Machine-learning estimates for possibly hypothetical materials

Compound; Functional; Remark; Work of adhesion W_ad for rigid separation [J m⁻²]
Cu3Nb on an a-Al2O3 substrate; ML-DFT-r2SCAN; a learned potential made the glass; 1.18
crystalline Mo3ZrNb4 on an a-SiO2 substrate; ML-DFT-r2SCAN; a learned potential made the glass; 2.36
BaW on an a-Al2O3 substrate, interfacial oxygen 2 nm⁻²; ML-DFT-r2SCAN; a learned potential made the glass; 2.14
Ta3Mo on an a-SiO2 substrate; ML-DFT-r2SCAN; a learned potential made the glass; 2.41
Zr3Ga on an a-Al2O3 substrate, interfacial oxygen 7 nm⁻²; ML-DFT-r2SCAN; a learned potential made the glass; 2.65
Ba3Sr on an a-HfO2 substrate; ML-DFT-r2SCAN; a learned potential made the glass; 2.44
Fe3Ta on an a-HfO2 substrate; ML-DFT-r2SCAN; a learned potential made the glass; 2.92
crystalline Ti3HfN4 on an a-HfO2 substrate; ML-DFT-r2SCAN; a learned potential made the glass; 2.01
NbPt on amorphous HfO2; ML-DFT-r2SCAN; a learned potential made the glass; 2.95
AgFe on an a-Al2O3 substrate, interfacial oxygen 2 nm⁻²; ML-DFT-r2SCAN; a learned potential made the glass; 1.35
crystalline Ir on amorphous HfSiO4; ML-DFT-r2SCAN; a learned potential made the glass; 0.74
crystalline MoTiN2 on an a-SiO2 substrate; ML-DFT-r2SCAN; a learned potential made the glass; 0.83
Re3Mn on amorphous SiO2; ML-DFT-r2SCAN; a learned potential made the glass; 1.53
Sr3Nb on an a-SiO2 substrate; ML-DFT-r2SCAN; a learned potential made the glass; 2.99
largely disordered Cd3Al on an a-HfO2 substrate; ML-DFT-r2SCAN; a learned potential made the glass; 1.30
crystalline NbZrC2 on an a-ZrO2 substrate, interfacial oxygen 7 nm⁻²; ML-DFT-r2SCAN; a learned potential made the glass; 2.98
crystalline AlTc on an a-ZrO2 substrate; ML-DFT-r2SCAN; a learned potential made the glass; 2.59
Sb3Pd on an a-ZrO2 substrate; ML-DFT-r2SCAN; a learned potential made the glass; 0.22
crystalline Hf3VN4 on amorphous Al2O3 with 4.5 O/nm² between them; ML-DFT-r2SCAN; a learned potential made the glass; 4.50
Cd3Hf on an a-Al2O3 substrate; ML-DFT-r2SCAN; a learned potential made the glass; 0.89
Y on amorphous ZrO2; ML-DFT-r2SCAN; a learned potential made the glass; 4.84
crystalline NbPtN2 on an a-ZrO2 substrate; ML-DFT-r2SCAN; a learned potential made the glass; 2.20
Sr3Ca on an a-ZrO2 substrate; ML-DFT-r2SCAN; a learned potential made the glass; 3.11
Be3Pt on an a-HfO2 substrate; ML-DFT-r2SCAN; a learned potential made the glass; 3.46